Compound	Method	Remark	Work of separation [J/m^2]
film of SrF₂ (110) on cubic ZnS (110)	ML-r²SCAN+rVV10	this method failed a lab check	0.77
film of ScAs (100) on Nb₃Te (111)	ML-r²SCAN+rVV10	this method failed a lab check	2.25
film of LiZnP (110) on RbI (110), coincidence cell 3	ML-r²SCAN+rVV10	this method failed a lab check	0.35
film of TmAu (110) on SrBi₂Ta₂O₉ (100)	ML-r²SCAN+rVV10	this method failed a lab check	3.19